Task: estimate the ML-r²SCAN+rVV10 with HSE06 band edges result for a R$\bar{3}$m PdCoO$_{2}$(01$\bar{1}$2) contact on P$\bar{3}$m1 Er$_{2}$O$_{2}$Se(0001) (remark: this method failed a lab check; 4f levels left out).
Answer: n-type barrier height 2.12 eV

Task: estimate the ML-r²SCAN+rVV10 with HSE06 band edges result for P63/mmc Ta2AlC(0001) on C2/m BiS2(10-1) (remark: this method failed a lab check).
Answer: n-type barrier height 0.79 eV

Q: What does ML-r²SCAN+rVV10 with HSE06 band edges give for an I4/mmm MoSi$_{2}$(110) contact on Fm$\bar{3}$m Cs$_{2}$ZrCl$_{6}$(111) (remark: this method failed a lab check)?
A: The n-type barrier height is 0.96 eV.

Task: estimate the ML-r²SCAN+rVV10 with HSE06 band edges result for a P6$_{3}$/mmc Re(0001) contact on I$\bar{4}$2d MgSiAs$_{2}$(100), lattice match 2 (remark: this method failed a lab check).
Answer: n-type barrier height 0.96 eV

Task: estimate the ML-r²SCAN+rVV10 with HSE06 band edges result for a C2/m Nb$_{2}$Se(100) contact on P2$_{1}$2$_{1}$2$_{1}$ BeO$_{2}$H$_{2}$(001), lattice match 3 (remark: this method failed a lab check).
Answer: n-type barrier height 2.12 eV

Q: What does ML-r²SCAN+rVV10 with HSE06 band edges give for a Fddd TiSi$_{2}$(111) contact on R$\bar{3}$m Ca$_{2}$PI(0001) (remark: this method failed a lab check)?
A: The n-type barrier height is 1.22 eV.

Q: What does ML-r²SCAN+rVV10 with HSE06 band edges give for a Fm$\bar{3}$m Pt(100) contact on P6$_{3}$/mmc BN(0001) (remark: this method failed a lab check)?
A: The n-type barrier height is 3.68 eV.

Q: What does ML-r²SCAN+rVV10 with HSE06 band edges give for a Pm$\bar{3}$m TiIr$_{3}$(110) contact on Pnma ScAlO$_{3}$(001) (remark: this method failed a lab check)?
A: The n-type barrier height is 3.19 eV.

Task: estimate the ML-r²SCAN+rVV10 with HSE06 band edges result for a Cmcm ZrSi$_{2}$(001) contact on Pnma BaBr$_{2}$(100) (remark: this method failed a lab check).
Answer: n-type barrier height 1.97 eV

Task: estimate the ML-r²SCAN+rVV10 with HSE06 band edges result for a Pm$\bar{3}$m LiTl(100) contact on Pm$\bar{3}$m KTaO$_{3}$(100) (remark: this method failed a lab check).
Answer: n-type barrier height -0.14 eV

Q: What does ML-r²SCAN+rVV10 with HSE06 band edges give for a Ccce AuSn$_{4}$(110) contact on P6$_{3}$mc AlN(11$\bar{2}$0), lattice match 2 (remark: this method failed a lab check)?
A: The n-type barrier height is 2.69 eV.

Task: estimate the ML-r²SCAN+rVV10 with HSE06 band edges result for a P4$_{1}$2$_{1}$2 Ti$_{5}$Si$_{4}$(001) contact on I$\bar{4}$ ZnGa$_{2}$S$_{4}$(100) (remark: this method failed a lab check).
Answer: n-type barrier height 1.42 eV

Q: What does ML-r²SCAN+rVV10 with HSE06 band edges give for a Fm$\bar{3}$m TiN(100) contact on Pm$\bar{3}$m BaSnO$_{3}$(110), lattice match 4 (remark: this method failed a lab check)?
A: The n-type barrier height is -0.58 eV.

Q: What does ML-r²SCAN+rVV10 with HSE06 band edges give for Fm-3m TiN(100) on F-43m CdTe(110) (remark: this method failed a lab check)?
A: The n-type barrier height is 0.19 eV.

Task: estimate the ML-r²SCAN+rVV10 with HSE06 band edges result for a P6/mmm TaB$_{2}$(10$\bar{1}$1) contact on F$\bar{4}$3m TiPtGe(110) (remark: this method failed a lab check).
Answer: n-type barrier height 0.91 eV

Task: estimate the ML-r²SCAN+rVV10 with HSE06 band edges result for P4/mmm CoPt(100) on Fd-3m C(111) (remark: this method failed a lab check).
Answer: n-type barrier height 4.33 eV